Estimated by a model fitted to DFT

ML-estimated HSE06 gives one As atom in place of a host Hf atom directly beside an extra H atom between lattice sites in HfZrO4 (Pc) (an ordered alloy) a binding energy of the 0 complex of 0.78 eV. ML-HSE06 predicts that Ca on Al's site next to Fe on Al's site in wurtzite AlN has an equilibrium binding energy at mid-gap of 0.16 eV. estimated HSE06 predicts that Cd substituting for Si next to S replacing an O atom in α-quartz SiO2 has a binding energy of the complex formed via Cd_Si(0) + S_O(+1) → Cd_Si–S_O(+1) of 4.79 eV. ML-predicted HSE06 gives an interstitial vanadium atom complexed with a N-on-O substitution in rutile germanium dioxide (P42/mnm) a binding energy of the complex (energy cost of separating the pair) for neutral pair from neutral constituents of 2.48 eV. ML-HSE06 gives O at a site normally held by P directly beside Ga at a site normally held by In in zinc-blende InP a binding energy for all-neutral constituents of 0.12 eV. ML-estimated HSE06 gives one Na atom in place of a host Zr atom directly beside the Y-on-Zr substitution in monoclinic ZrO2 a binding energy for Na_Zr(-3) + Y_Zr(-1) → Na_Zr–Y_Zr(-4) of -0.46 eV. ML-estimated HSE06 gives Hf on Si's site next to a vacancy of O in zircon, ZrSiO4 a charge-conserving binding energy for Hf_Si(0) + v_O(0) → Hf_Si–v_O(0) of 0.24 eV. ML-estimated HSE06 predicts that substitutional Fe on the Mo sublattice next to Li at a Mo site in 2H-MoS2 (P63/mmc) has a complex binding energy, Fe_Mo(0) + Li_Mo(0) → Fe_Mo–Li_Mo(0) of 0.23 eV. ML-estimated HSE06 gives a complex of Te in place of one O atom and a Hf interstitial in monoclinic HfO2 (P21/c) a binding energy associated with Te_O(0) + Hf_i(0) → Te_O–Hf_i(0) of 0.96 eV. ML-estimated HSE06 gives the nearest-neighbour configuration of P on the O sublattice and a single Mg atom replacing Be in wurtzite BeO a binding energy associated with Mg_Be(0) + P_O(0) → Mg_Be–P_O(0) of 0.36 eV. ML-estimated HSE06 predicts that Li in place of one Al atom next to substitutional Zr on the Al sublattice in α-Al2O3 has a pair binding energy for a Fermi level at the valence band's top of -0.17 eV. ML-estimated HSE06 predicts that one O atom in an interstitial position with a single Be interstitial as its nearest neighbour in silicon has a binding energy (positive if they attract) (Fermi level at the conduction band's bottom) of 0.74 eV. surrogate HSE06 predicts that a single Sr atom replacing Zn and the Sr-on-Zn substitution side by side in crystalline InGaZnO4, with Ga and Zn ordered in rows has a binding energy (positive if they attract) (Sr_Zn(+1) + Sr_Zn(+1) → Sr_Zn–Sr_Zn(+2)) of 0.01 eV. estimated HSE06 gives a single K atom replacing Ga and In at a site normally held by Ga on neighbouring sites in wurtzite GaN (P63mc) a neutral binding energy of 0.07 eV. ML-estimated HSE06 predicts that Cl on C's site next to interstitial N in diamond has a binding energy of the complex formed via Cl_C(+1) + N_i(-1) → Cl_C–N_i(0) of 4.26 eV. ML-estimated HSE06 predicts that the first-neighbour pair formed by a single Ni interstitial and Si occupying one Ga site in beta-Ga2O3 (C2/m) has a binding energy (positive if they attract) (Si_Ga(+1) + Ni_i(+1) → Si_Ga–Ni_i(+2)) of -0.49 eV. surrogate HSE06 gives the P_Ti-Li_i pair in anatase TiO2 (I41/amd) a binding energy of the pair in charge state +2 of 0.22 eV. ML-DFT-HSE06 predicts that a native oxygen interstitial adjacent to a vanadium interstitial in bixbyite In2O3 has a complex binding energy for neutral defects (energy released on pairing) of 2.57 eV. ML-predicted HSE06 predicts that carbon replacing an oxygen atom paired with lithium substituting for zinc in wurtzite ZnO has a binding energy (positive if they attract) (C_O(+4) + Li_Zn(0) → C_O–Li_Zn(+4)) of 3.57 eV. ML-HSE06 gives the C_i-Ni_i pair in MgO (Fm-3m) a neutral-state association energy of 1.23 eV. estimated HSE06 gives N on Ge's site next to Zn on Ge's site in diamond-cubic Ge (Fd-3m) a neutral complex dissociation energy of 1.72 eV. estimated HSE06 predicts that the Na_Si-V_Si pair in β-Si3N4 has a binding energy (positive if they attract) (Na_Si(-1) + v_Si(0) → Na_Si–v_Si(-1)) of 2.92 eV. ML-estimated HSE06 gives Mg at a site normally held by Hf immediately neighbouring the Cu_Hf substitutional defect in HfSiO4 (I41/amd) a binding energy (positive if they attract) (Cu_Hf(-1) + Mg_Hf(0) → Cu_Hf–Mg_Hf(-1)) of 1.03 eV. estimated HSE predicts that a Ge-for-Si substitution adjacent to interstitial vanadium in 4H-carborundum has a binding energy for Fermi level in the middle of the gap (energy released on pairing) of 0.03 eV. ML-estimated HSE06 predicts that the Al_Sn-Li_Sn pair in rutile SnO2 has an equilibrium binding energy at mid-gap of 0.32 eV. ML-estimated HSE06 predicts that the Si vacancy paired with an extra, interstitial H atom in Si2N2O (Cmc21) has a binding energy (positive if they attract) (between neutral defects) of 4.95 eV. ML-HSE06 predicts that the C_La-I_O complex in hexagonal La2O3 has a binding energy (positive if they attract) (between neutral defects) of 3.74 eV. ML-predicted HSE06 predicts that the first-neighbour pair formed by an interstitial F atom and a single Se vacancy in 2H-WSe2 has a binding energy, neutral complex from neutral partners of 0.77 eV. ML-HSE06 gives Cl at an O site beside C on the O site in cuprite (Cu2O) a Fermi-level-dependent binding energy at the conduction band's bottom of -0.28 eV. estimated HSE06 predicts that Nb on Ga's site next to interstitial Fe in zinc-blende GaAs (F-43m) has a binding energy of the +1 complex of 0.38 eV. ML-estimated HSE06 predicts that a complex of one Hf atom in place of a host Cd atom and Li at an interstitial site at nearest-neighbour separation in zinc-blende CdTe has a binding energy of the complex formed via Hf_Cd(+2) + Li_i(+1) → Hf_Cd–Li_i(+3) of -0.62 eV. estimated HSE06 predicts that the Mg_Al-Cr_i complex in rhombohedral LaAlO3 has an energy released by the reaction Mg_Al(-1) + Cr_i(+3) → Mg_Al–Cr_i(+2) of 0.85 eV.